crystalline Mo3TiN4 on amorphous HfSiO4; ML-r²SCAN (remark: a learned potential made the glass; this method failed a lab check); EWF 4.1 eV
Ca3Ru gate electrode on amorphous ZrO2; ML-r²SCAN (remark: a learned potential made the glass; this method failed a lab check); EWF 3.6 eV
crystalline ScHfN2 on amorphous ZrO2 with 2 O/nm² between them; ML-r²SCAN (remark: a learned potential made the glass; this method failed a lab check); EWF 3.7 eV
crystalline W3Mg gate electrode on amorphous Al2O3; ML-r²SCAN (remark: a learned potential made the glass; this method failed a lab check); EWF 4.1 eV
Co3Mn gate electrode on amorphous HfO2; ML-r²SCAN (remark: a learned potential made the glass; this method failed a lab check); EWF 4.2 eV
In3Zr on amorphous ZrO2 with 4.5 O/nm² between them; ML-r²SCAN (remark: a learned potential made the glass; this method failed a lab check); EWF 4.1 eV
Cr3Ca gate electrode on amorphous ZrO2; ML-r²SCAN (remark: a learned potential made the glass; this method failed a lab check); EWF 3.5 eV
largely disordered NbTc on amorphous HfO2 with 4.5 O/nm² between them; ML-r²SCAN (remark: a learned potential made the glass; this method failed a lab check); EWF 4.2 eV